Machine-learning estimates for possibly hypothetical materials.

ML-r2SCAN+rVV10 with HSE06 band edges run on Fm-3m Ir(111) on I41/a BaAu2O4(110) (remark: this method failed a lab check) finished: Schottky barrier Φn = 1.32 eV
ML-r2SCAN+rVV10 with HSE06 band edges run on cubic Fe(110)/trigonal CaMg2N2(10-11) Schottky contact (remark: this method failed a lab check) finished: Schottky barrier Φn = 2.00 eV
ML-r2SCAN+rVV10 with HSE06 band edges run on Pm-3m FeRh(100) on I41/a HfGeO4(001) (remark: this method failed a lab check) finished: Schottky barrier Φn = 1.75 eV
ML-r2SCAN+rVV10 with HSE06 band edges run on orthorhombic HfSi2(001)/tetragonal SrHBr(001) Schottky contact (remark: this method failed a lab check) finished: Schottky barrier Φn = 2.00 eV